Estimates, from a fitted model

Columns: ML-estimated formation energy [eV/atom]; ML-estimated bulk modulus [gigapascals]; ML-estimated highest phonon frequency [cm-1]; ML-estimated point of fusion [K]; ML-estimated room-temperature thermal conductivity [W/mK]
Cs2PdBr4 is -1.44 10.6 240 730 0.79
Ta24Hf3O4 is -0.62 214 420 2500 12
Sc2Sn2O7 is -2.85 206 790 2100 3.3
PdAs is -0.40 120 230 990 19
tetragonal CsS2 (I4/mmm, no. 139) is -0.86 12.1 550 720 0.8
RbNdW2O8 is -2.69 99 930 1600 2.4
ScAs2 is -0.89 85 260 1400 12
Co7B6 is -0.32 286 710 1700 11
tetragonal YEr2O2 (I4/mmm, no. 139) is -2.53 93 420 2200 13
Cu2P is -0.13 118 320 1200 37
Co2Fe2Te5Se8 is -0.24 50.1 280 900 1.2
Hg2Ta2La4O13 is -3.02 127 770 1900 1.3
BaMo is 0.28 27.8 220 1200 9
Na3AsAu3OF15 is -1.85 23.1 720 570 1.0
NbAl1.66Cu0.34 is -0.44 153 460 1800 19
BrF is -0.58 9.6 490 250 1.3